Estimated by a model fitted to DFT

## cubic Pd$_{3}$Sn(111) grown on CsCl-type NdCd(111)
ML-estimated r2SCAN+rVV10 results
work of separation: 2.95 J/m²

## C40-structured TaSi$_{2}$(11$\bar{2}$1)/Pd(111) interface
ML-estimated r2SCAN+rVV10 results
remark: this method has passed no lab check, and failed one on pairs that react
work of separation: 4.62 J/m²

## tetragonal CoPt(101) grown on B$_{27}$-TiB(101)
ML-estimated r2SCAN+rVV10 results
work of separation: 4.62 J/m²

## MoN-terminated δ-MoN-structured MoN(11$\bar{2}$0)/Li(110) interface
ML-estimated r2SCAN+rVV10 results
remark: this method has passed no lab check, and failed one on pairs that react
work of separation: 2.4 J/m²

## Ce(111) on LaPO4(001) (monazite structure)
ML-estimated r2SCAN+rVV10 results
remark: this method failed a lab check: a work of adhesion's change between two substrates
work of separation: 1.25 J/m²

## Fd-3m LaNi2(111) on Pm-3m NdB6(111)
ML-estimated r2SCAN+rVV10 results
work of separation: 2.21 J/m²

## hexagonal PtSn(10$\bar{1}$0) grown on cubic MgRh$_{2}$O$_{4}$(111)
ML-estimated r2SCAN+rVV10 results
remark: this method failed a lab check: work of separation
work of separation: 2.45 J/m²

## rhenium trioxide-structured ReO$_{3}$(110)/CoAl(110) interface
ML-estimated r2SCAN+rVV10 results
remark: this method has passed no lab check, and failed one on pairs that react
work of separation: 1.26 J/m²

## orthorhombic V$_{2}$B$_{3}$(010) grown on orthorhombic TlI(010)
ML-estimated r2SCAN+rVV10 results
remark: this method failed a lab check: work of separation
work of separation: 1.21 J/m²

## Y-terminated aluminium diboride-structured YB$_{2}$(0001)/La(001) interface
ML-estimated r2SCAN+rVV10 results
remark: this method has passed no lab check, and failed one on pairs that react
work of separation: 1.6 J/m²

## cubic HfB$_{12}$(100) grown on C15 YNi$_{2}$(100)
ML-estimated r2SCAN+rVV10 results
work of separation: 5.24 J/m²

## L12 ThRh$_{3}$(111) grown on tetragonal Nb$_{5}$Ge$_{3}$(110)
ML-estimated r2SCAN+rVV10 results
work of separation: 4.17 J/m²

## orthorhombic RuB$_{2}$(110) grown on orthorhombic Ru$_{2}$Si(001)
ML-estimated r2SCAN+rVV10 results
work of separation: 4.61 J/m²

## Pm-3m LaCd(100) on P-4m2 AlInP2(001) [zincblende (100)]
ML-estimated r2SCAN+rVV10 results
remark: this method failed a lab check: work of separation
work of separation: 2.38 J/m²

## fcc Rh(110) grown on tetragonal NbP(103)
ML-estimated r2SCAN+rVV10 results
work of separation: 4.24 J/m²

## cubic CoSi$_{2}$(111) grown on cubic PbTe(100)
ML-estimated r2SCAN+rVV10 results
remark: this method failed a lab check: work of separation
work of separation: 1.06 J/m²

## Pnma ZrPtGe(001) on Cmcm TaB(010)
ML-estimated r2SCAN+rVV10 results
work of separation: 4.48 J/m²

## litharge-structured SnO(001)/Ca(001) interface
ML-estimated r2SCAN+rVV10 results
remark: this method failed a lab check: a work of adhesion's change between two substrates
work of separation: 0.57 J/m²

## tetragonal CoPt(101) grown on cubic CdTe(110)
ML-estimated r2SCAN+rVV10 results
remark: this method failed a lab check: work of separation
work of separation: 1.3 J/m²

## fcc Cu(100) grown on tetragonal Sr$_{4}$P$_{2}$O(110)
ML-estimated r2SCAN+rVV10 results
remark: this method failed a lab check: work of separation
work of separation: 0.98 J/m²

## anti-ThCr2Si2-type Gd$_{2}$BiO$_{2}$(001) grown on β-Mo$_{2}$N(001)
ML-estimated r2SCAN+rVV10 results
work of separation: 2.67 J/m²

## Fm-3m ScS(100) on Pbcn BiVO4(010)
ML-estimated r2SCAN+rVV10 results
remark: this method failed a lab check: work of separation
work of separation: 1.66 J/m²

## cubic YPd$_{3}$(111) grown on trigonal TiS$_{2}$(0001)
ML-estimated r2SCAN+rVV10 results
remark: this method failed a lab check: work of separation
work of separation: 2.01 J/m²

## rhombohedral CaGa$_{2}$As$_{2}$(10$\bar{1}$4) grown on orthorhombic TlAgTe(100)
ML-estimated r2SCAN+rVV10 results
work of separation: 0.64 J/m²

## tetragonal Nb$_{3}$Si(100) grown on cubic Nb$_{3}$Pt(100)
ML-estimated r2SCAN+rVV10 results
work of separation: 4.9 J/m²

## orthorhombic Ru$_{2}$Si(100) grown on cubic SiGe(110)
ML-estimated r2SCAN+rVV10 results
remark: this method failed a lab check: work of separation
work of separation: 4.16 J/m²

## hexagonal Hf$_{3}$Al$_{3}$C$_{5}$(0001) grown on monoclinic MoO$_{2}$(100)
ML-estimated r2SCAN+rVV10 results
work of separation: 3.02 J/m²

## TaN(10$\bar{1}$0) (P$\bar{6}$m2) grown on cubic NbO(100)
ML-estimated r2SCAN+rVV10 results
work of separation: 4.88 J/m²

## δ-MoN-structured MoN(10$\bar{1}$0)/Pb(111) interface
ML-estimated r2SCAN+rVV10 results
remark: this method has passed no lab check, and failed one on pairs that react
work of separation: 0.98 J/m²

## NaCl-type ThGe(100) grown on orthorhombic Y$_{3}$Ge$_{5}$(001)
ML-estimated r2SCAN+rVV10 results
work of separation: 1.54 J/m²

## Pm-3m YZn(111) on Pm-3m SmRh(110)
ML-estimated r2SCAN+rVV10 results
work of separation: 2.54 J/m²

## cubic FeRh(100) grown on cubic YH$_{2}$(110)
ML-estimated r2SCAN+rVV10 results
work of separation: 2.21 J/m²